Throughout this document, values are a machine-learned model's estimates of what the named functional would produce, not calculations or measurements. Some random noise has been added.

Entry for P on O's site next to interstitial Sc in β-Ga2O3 (C2/m): ML-predicted HSE06 E$_{b}$ (neutral defects, positive = bound) = 1.1 eV.
Question: For the Ag (111)/RuO2 (110) stack with 6.8e14 H atoms per square centimetre between the layers (remark: this method has passed no lab check, and failed one on pairs that react), what is the relaxed separation work (lower of the values for leaving the impurity on the film or on the substrate) in ML-predicted r2SCAN+rVV10? Answer: 1.0 J m-2.
Density functional theory with ML-predicted r2SCAN puts the relaxed film-substrate work of separation for a film of Nb (110) on BaF2 (110) with B at a dose of 9.7e14 cm^-2 at the interface (remark: not checked against measurements) at about 0.67 J m-2.
Based on ML-predicted r2SCAN, the bulk-to-interface segregation energy for the Mn_i defect at the interface of SiGe (110) with an overlayer of Hf5Ga3 (remark: an idealized interface) is estimated at about -3.3 eV.
For a system consisting of a pair made of substitutional tantalum and substitutional zirconium in diamond-cubic germanium, the ML-predicted HSE06 E_bind (positive if bound) for neutral pair from neutral constituents is 2.00 eV.
Based on ML-predicted HSE06, the binding energy Eb (neutral defects, > 0 is attractive) for Bi on C's site next to interstitial O in 3C-SiC (F-43m) is estimated at 1.31 eV.
For Bi on O's site next to Si on Hf's site in monoclinic HfO2 (P21/c), the binding energy Eb (neutral defects, positive means attraction) at the ML-predicted HSE06 level of theory is about 3.1 eV.
If you need the binding energy (positive if they attract) (between neutral defects) for the Pd–W complex (Pd<sub>i</sub>–W<sub>i</sub>) in zinc-blende Si<sub>0.5</sub>Ge<sub>0.5</sub> (F-43m, cubic, ordered mixed crystal), ML-predicted HSE06 gives about 0.7 eV.
What does ML-predicted HSE06 give for the capture energy (drop in energy on adding one neutral interstitial to the neutral cluster) of an interstitial Ti atom bound to a vacancy whose nearest neighbours include four As in diamond cubic silicon (Fd3̄m)? 1.4 eV.
We consider the vacancy–cobalt complex (Vac_{Zr}–Coᵢ) in monoclinic ZrO₂ (P2₁/c, monoclinic), for which the ML-predicted HSE06 binding energy of the complex for neutral defects (energy released on pairing) is 8.0 eV.
According to ML-predicted HSE06, the binding energy (positive if they attract) (between neutral defects) for a Co–Sr defect pair (Co_i–Sr_Ge) in zinc-blende GeSi (ordered alloy phase) equals 2.93 eV.
Within the ML-predicted r2SCAN approximation, the relaxed work of separation (cost per unit area of detaching the film, with the impurity on the more favourable face) for Nb-terminated Nb2AlC (0001) coated with In (101), with B at a dose of 8.0e14 cm^-2 at the boundary (remark: not checked against measurements) takes the value about 2.0 J m-2.
Checked the ML-predicted HSE06 binding energy (positive if they attract) (between neutral defects) for a platinum–antimony defect pair (Pt_i–Sb_Ge) in zinc-blende Si0.5Ge0.5 (alloy in an ordered configuration) and got 0.2 eV.
The table lists the ML-predicted HSE06 binding energy (positive if they attract) (between neutral defects) for Au on Si's site next to N on C's site in 3C-SiC (F-43m) as 2.6 eV.
Using ML-predicted HSE06, we find that the pairing energy (neutral pair from neutral constituents, positive = bound) for Li on the Ge site paired with Fe on the Ge site (Li_Ge–Fe_Ge) in zincblende Si0.5Ge0.5 (ordered alloy phase) is 1.0 eV.
The ML-predicted HSE06 data give the association energy for neutral defects (positive = bound) for P replacing O complexed with Si replacing Ti in rutile O₂Ti as 0.9 eV.
If you need the relaxed separation energy per unit area for an overlayer of RuAl (110) on baddeleyite-type ZrO2 (111) with Si at a coverage of 0.62 ML at the buried interface (remark: this method failed a lab check: a work of adhesion's change between two substrates), ML-predicted r2SCAN+rVV10 gives about 1.33 J m-2.
The short answer is that the ML-predicted HSE06 complex binding energy (neutral defects, > 0 is attractive) for the sodium-bromine pair (Na_{i}–Br_{O}) in anatase titanium(IV) oxide is -0.2 eV.
